formula	space group	system	method	remark	result
CuAuBr4	C2/c	(20-1) surface	ML-r2SCAN+rVV10	-	E_surf 0.17 J/m²
amorphous SiO2/HfO2 interface modified by an oxide layer of 75 at.% Ge and 25 at.% Dy on a cation basis	-	-	ML-r2SCAN meta-GGA	a learned potential made the glass; this method failed a lab check; the HfO2 is largely crystalline	threshold voltage shift ΔVth -0.130 V
CoCrO2	I-42d, #122	-	ML-r2SCAN+U	-	predicted band gap 1.12 eV
CuAlTe2As4	I-4	-	ML-r2SCAN meta-GGA	-	electronic contribution to the dielectric constant from r2SCAN 13.8
Ga6As3Pb2S9	P2, #3	As_Pb–Pb_As double antisite, charge: 0	ML-r2SCAN+rVV10	-	close anti-site pair energy 1.27 eV
YNb2In5	Immm, #71	-	ML-r2SCAN, quasi-harmonic to first order	-	r²SCAN orientation-averaged coefficient of linear thermal expansion at 300 K 12.2 ppm/K
Fd-3m ScNi2(100) on Pna21 BeGeN2(100)	-	-	ML-r2SCAN+rVV10 with HSE06 band edges	this method failed a lab check	n-type Schottky barrier 2.42 eV
Sn(100)–ML SnSe interface	-	-	ML-r2SCAN+rVV10	-	energy per unit area to separate the interface into unrelaxed slabs 0.55 J/m²
Ti2IrSbCu2Al2	P-4m2, #115	-	ML-r2SCAN meta-GGA	-	bulk modulus 153 GPa
Zr2W3Re	R-3m, #166	-	ML-r2SCAN meta-GGA	-	plasma energy 4.46 eV
SnV4O11	P2/c, #13	-	ML-r2SCAN meta-GGA	-	predicted band gap 0.43 eV
ordered Hg0.5Cd0.5SnP2	I-4, #82	(110) facet	ML-r2SCAN+rVV10	-	VBM depth below vacuum 5.39 eV
ZrSi (zirconium monosilicide)	Cmcm, #63	(100) facet	ML-r2SCAN+rVV10	-	electron work function 3.42 eV
Fddd RuGa2(001) on F-43m BN(100)	-	-	ML-r2SCAN+rVV10 with HSE06 band edges	-	valence band lineup (film measured from the substrate) 2.51 eV
Rh(100) deposited on CaSb2O6(10-12)	-	-	ML-r2SCAN+rVV10 with HSE06 band edges	this method failed a lab check	n-type Schottky barrier 1.06 eV
NiMn4Sn	F-43m	Ni and Sn on each other's sites, charge: 0	ML-r2SCAN meta-GGA	-	close anti-site pair energy 0.64 eV